Estimated by a model fitted to DFT

According to ML-predicted r2SCAN+rVV10, P63/mmc Ti(10-11) on Fm-3m NbC(100) has a work of separation W_sep of 3.72 J m⁻².

According to ML-predicted r2SCAN+rVV10, Co₂AlSi₂ (011̄1) on a RbLaO₂ (101̄4) substrate (remark: this method failed a lab check: work of separation) has a work of separation W_sep of 0.51 J m⁻².